Surrogate-model predictions

ML-predicted r2SCAN run on yttrium oxyfluoride (YOF) in R3̄m, Iᵢ diffusion, rhombohedral, 1- charge state finished: migration barrier = 1.5 eV
estimated HSE06 run on ZnO in P63mc, Pd migration by the interstitial mechanism, wurtzite, charge +2 finished: migration barrier = 1.04 eV
surrogate r2SCAN run on silicon carbide (SiC) in P6₃mc, Zrᵢ diffusion, 4H, 2+ charge state finished: migration barrier = 2.32 eV
ML-estimated r2SCAN run on hafnium oxide (HfO₂) in P2₁/c, Wᵢ diffusion, monoclinic, 3+ charge state finished: migration barrier = 2.76 eV
estimated r2SCAN run on zinc sulfide (ZnS) in F4̄3m, Taᵢ diffusion, zinc-blende, 3+ charge state finished: migration barrier = 1.38 eV
ML-predicted r2SCAN run on ruthenium (Ru) in P6₃/mmc, diffusion of the O_Ru-v_Ru complex, hcp finished: migration barrier = 1.53 eV
ML-predicted r2SCAN run on GaSb in F-43m, Pd migration by the interstitial mechanism, zinc-blende, charge 0 finished: migration barrier = 0.33 eV
estimated HSE06 run on carbon (C) in Fd3̄m, Feᵢ diffusion, diamond-cubic, 3+ charge state finished: migration barrier = 1.95 eV